ML-r2SCAN+rVV10 gives ordered CoTe0.75S0.25 (space group No. 25) a shear modulus of 25 GPa. ML-r²SCAN predicts that AcScO2Se (space group No. 11) (at 300 K) has an isotopically pure κph of 6 W m-1 K-1. ML-r2SCAN+rVV10 gives ordered Cd0.75Zn0.25S (space group No. 215) an electron band mass of 0.17 m_0. ML-r2SCAN+rVV10 gives a BaWO4(001)/HfIr3(110) junction (remark: this method failed a lab check) an ideal work of separation of 1.8 J m⁻². ML-r²SCAN gives Ga2Bi2Te3Se3 (space group P-1) a r2SCAN high-frequency relative permittivity of 12. ML-r²SCAN gives the (201) Ni5Te surface (space group No. 12) a work function Φ of 4.4 eV. ML-GGA-PBEsol predicts that ZrAg3 (space group No. 129) has a shear modulus of 36 GPa. ML-r²SCAN gives the (Ir_Si + Si_Ir) defect complex in IrSiSe (space group No. 119) (charge: 0) an energy cost of swapping two nearby atoms of 3.8 eV. ML-r2SCAN+rVV10 predicts that Bi10PtRh2Au (space group R-3m) has a predicted electronic band gap of 0.0 eV. ML-r²SCAN gives CaBe4InCo2Si (space group No. 187) a predicted electronic band gap of 0.0 eV. ML-r2SCAN+rVV10 gives non-crystalline silicon calcium aluminum oxide (Si0.81Ca0.12Al0.07O1.845) (remark: a learned potential made the glass) a gravimetric density of 2.4 g cm⁻³. ML-r2SCAN+rVV10 gives VSBr3 (space group No. 13) (remark: without LO-TO splitting) a top zone-centre optical mode of 492 cm^-1. ML-r2SCAN+rVV10 with HSE06 band edges predicts that a film of Li2S(110) on Sc2Se3(001) has a VBO (Li2S relative to Sc2Se3) of -1.2 eV. ML-HSE06 predicts that InTaO4 (space group No. 13) has a high-frequency dielectric constant of 4.2. ML-r2SCAN+rVV10 predicts that non-crystalline MgCaON (28.6 at.% Mg, 26.4 at.% Ca, 25.2 at.% O and 19.8 at.% N) (remark: a learned potential made the glass) has a gravimetric density of 2.8 g cm⁻³. ML-r²SCAN predicts that Ca2Mg4ScZn2Cu13 (space group No. 139) has a ρ(300 K) of 13 micro-ohm cm. ML-r2SCAN+rVV10 predicts that an Y3Ge4(001)/RuAl2(101) junction (remark: this method failed a lab check) has an ideal work of separation of 2.4 J m⁻². ML-r2SCAN+rVV10 gives the (0001) MoSeO surface (space group No. 160) an E_surf of 0.2 J m⁻². ML-r2SCAN+rVV10 with HSE06 band edges predicts that a film of tetragonal BaTiO3(100) on Y6WO12(01-12) has a VBO (BaTiO3 relative to Y6WO12) of 0.2 eV. ML-r²SCAN gives Ga2ZnS4 (space group P21/m) a predicted electronic band gap of 2.3 eV. ML-r2SCAN with HSE06 band edges predicts that InAlAs2(001) contacted by TaB (remark: this method failed a lab check) has an n-type SBH of 0.7 eV. ML-r2SCAN+rVV10 with HSE06 band edges predicts that a film of NaCl(100) on ZnTe(110) has a VBO (NaCl relative to ZnTe) of -2.8 eV. ML-r²SCAN predicts that the (0001) Hf5Sn2C3 surface (space group No. 166) has an E_surf of 2.0 J m⁻². ML-r2SCAN+rVV10 gives a BeAl2O4(100)/LiBr(100) junction (remark: this method failed a lab check) an ideal work of separation of 1.2 J m⁻². ML-r²SCAN predicts that Cu3GeO2(AsO4)2 (space group No. 11) has a mh of 9 m_0. ML-r2SCAN+rVV10 gives Zr2AlGaBr10 (space group No. 4) (at 300 K) an isotopically pure κph of 0.32 W m-1 K-1. an ML model of a dielectric-dependent hybrid with spin–orbit coupling gives the junction between KNb0.5Sb0.5O3 and Sr0.5Ca0.5HfO3 on a (001) KTaO3 substrate (remark: this method failed a lab check) a CBO (Sr0.5Ca0.5HfO3 relative to KNb0.5Sb0.5O3) of 2.0 eV. ML-r2SCAN+rVV10 with HSE06 band edges predicts that a film of AlGaN2(010) [wurtzite (10-10)] on orthorhombic perovskite BaTiO3(100) has a VBO (AlGaN2 relative to BaTiO3) of 1.0 eV. ML-HSE06 predicts that non-crystalline As-Se-Te-Ge (33 at.% Se, 18 at.% Te and 15 at.% Ge, balance As) (remark: a learned potential made the glass) has a predicted bandgap without tail states of 1.8 eV. ML-HSE06 with spin–orbit coupling predicts that the junction between AlAs0.6875P0.3125 and AlAs0.25P0.75 on a (001) In0.375Al0.625As substrate (remark: this method failed a lab check) has a CBO (AlAs0.25P0.75 relative to AlAs0.6875P0.3125) of -0.2 eV. ML-r2SCAN+rVV10 predicts that non-crystalline Li-Se-Sb (35 at.% Se and 12 at.% Sb, balance Li) (remark: a learned potential made the glass) has a ΔEf of -0.9 eV per atom. ML-r2SCAN+rVV10 with HSE06 band edges predicts that the Bi(0001)/YPO4(100) (zircon type) interface has an n-type SBH of 3.5 eV.